Q: What does ML-r²SCAN give for Sr2YGaS5 in #15 (remark: without LO-TO splitting)?
A: The ω_max(Γ) is 392 cm⁻¹.

Q: What does ML-HSE06 give for MgZn3CdMo2O9 in #6 (remark: without LO-TO splitting)?
A: The ω_max(Γ) is 760 cm⁻¹.

Task: estimate the ML-r²SCAN result for Ta4Ti6VS17 in #191 (remark: without LO-TO splitting).
Answer: ω_max(Γ) 417 cm⁻¹

Task: estimate the ML-r²SCAN result for Ba3SnO5 in #130 (remark: without LO-TO splitting).
Answer: ω_max(Γ) 701 cm⁻¹